Predictions of a model fitted to DFT for real and hypothetical materials

crystal & theory & remark & Φ$_{m}$,eff [eV] \\
\hline
W$_{3}$Au/amorphous SiO$_{2}$ interface & ML-r2SCAN meta-GGA & a learned potential made the glass; this method failed a lab check & 4.35 \\
crystalline Ni$_{3}$Ir/amorphous HfO$_{2}$ interface & ML-r2SCAN meta-GGA & a learned potential made the glass; this method failed a lab check & 4.76 \\
largely disordered PdBe/amorphous HfO$_{2}$ interface & ML-r2SCAN meta-GGA & a learned potential made the glass; this method failed a lab check & 4.05 \\
NbTa/amorphous HfO$_{2}$ interface & ML-r2SCAN meta-GGA & a learned potential made the glass; this method failed a lab check & 3.74 \\
Ag3Au on amorphous HfO2 & ML-r2SCAN meta-GGA & a learned potential made the glass; this method failed a lab check & 4.19 \\
Mo$_{3}$V/amorphous ZrO$_{2}$ interface, with 7 interfacial O atoms per nm² & ML-r2SCAN meta-GGA & a learned potential made the glass; this method failed a lab check & 4.30 \\
TcTi/amorphous Al$_{2}$O$_{3}$ interface & ML-r2SCAN meta-GGA & a learned potential made the glass; this method failed a lab check & 3.95 \\
crystalline AlNbN$_{2}$/amorphous Al$_{2}$O$_{3}$ interface & ML-r2SCAN meta-GGA & a learned potential made the glass; this method failed a lab check & 4.13 \\
TaSn/amorphous SiO$_{2}$ interface & ML-r2SCAN meta-GGA & a learned potential made the glass; this method failed a lab check & 4.48 \\
largely disordered CaSr on amorphous HfO2 with 7 O/nm² between them & ML-r2SCAN meta-GGA & a learned potential made the glass; this method failed a lab check & 3.33 \\
largely disordered PbTa/amorphous HfSiO$_{4}$ interface, with 7 interfacial O atoms per nm² & ML-r2SCAN meta-GGA & a learned potential made the glass; this method failed a lab check & 4.62 \\
MoY/amorphous HfO$_{2}$ interface & ML-r2SCAN meta-GGA & a learned potential made the glass; this method failed a lab check & 3.29 \\